Estimates for ideal, clean interfaces

ZrSi₂(021) with a SrMg(110) overlayer by ML-predicted r2SCAN+rVV10 -> work of separation 1.8 J/m2
PtCoO₂(0001) with a PdAs₂(111) overlayer by ML-predicted r2SCAN+rVV10 -> work of separation 4.4 J/m2
TiSb₂(101) with a Pd₄S(110) overlayer by ML-predicted r2SCAN+rVV10 -> work of separation 3.1 J/m2
Na₃OCl(110) with a KO(010) overlayer by ML-predicted r2SCAN+rVV10 -> work of separation 0.8 J/m2
Re(0001) on CaWO4(112) (scheelite structure) by ML-predicted r2SCAN+rVV10 (remark: this method failed a lab check: a work of adhesion's change between two substrates) -> work of separation 0.9 J/m2
Cmc21 Sr2Nb2O7(010) on Pm-3m SrZrO3(100) by ML-predicted r2SCAN+rVV10 -> work of separation 1.1 J/m2
antifluorite-type Na₂O(110)–Au(001) interface by ML-predicted r2SCAN+rVV10 (remark: this method failed a lab check: a work of adhesion's change between two substrates) -> work of separation 1.1 J/m2
Pm-3m ZrRh3(100) on Pnma LaRhO3(001) by ML-predicted r2SCAN+rVV10 (remark: this method failed a lab check: work of separation) -> work of separation 3.4 J/m2